Properties predicted by machine learning for known or invented materials (not first-principles results):

ML-r2SCAN with HSE06's shift gives a-Si0.68La0.14B0.15W0.03Ox (remark: a learned potential made the glass; this method failed a lab check) a predicted Tauc band gap of 5.9 eV.
ML-r2SCAN+U predicts that ZnMn6O7(21-34) surface (space group R3) has a specific surface energy of 1.1 J m⁻².
ML-HSE06 predicts that KLaSeS (space group R-3m) has a high-frequency dielectric constant of 4.5.
ML-r2SCAN+rVV10 with HSE06 band edges gives Ag on In's site in BiInSe3 (space group R3m) (in the growth that favours it most) (remark: further charges may be stable) a formation energy ΔEf with the Fermi level at the center of the bandgap of 0.5 eV.
ML-r2SCAN predicts that In4Se5 (space group I4/m) has a predicted energy band gap of 0.0 eV.
ML-r2SCAN gives La2Pd2SnBi (space group P-6m2) an ωp of 2.9 eV.
ML-r2SCAN gives CaZn2WN4 (space group Pbca) an ε(0) of 14.
ML-HSEsol gives K4V2O5S2 (space group C2/m) a predicted energy band gap of 3.0 eV.
ML-r2SCAN with HSE06's shift gives a-Hf0.43Ti0.36Sr0.21Ox (remark: a learned potential made the glass; this method failed a lab check) a predicted Tauc band gap of 4.4 eV.
ML-r2SCAN gives Hf2Fe2Se4O9 (space group R3) an ε(0) of 11.
ML-r2SCAN predicts that YHfPd2(103) surface (space group P4/mmm) has a work function Φ of 3.5 eV.
ML-r2SCAN+rVV10 gives NaSc2ZrO2N2 (space group R-3m) a formation energy per atom of -2.6 eV per atom.
ML-r2SCAN predicts that amorphous Ge76Si24 oxynitride with 19% N (remark: a learned potential made the glass) has a static relative permittivity εr of 6.7.
ML-HSE06+D3 gives Ag2CZnTe2Se2 (space group C2) a formation energy per atom of -0.1 eV per atom.
ML-r2SCAN gives TiGe7O16 (space group Fmmm) a hole effective mass of 1.5 m₀.
ML-r2SCAN gives a-B0.45Ta0.21Sb0.18Mg0.16 (1.914 g/cc) (remark: a learned potential made the glass) a static relative permittivity εr of 17.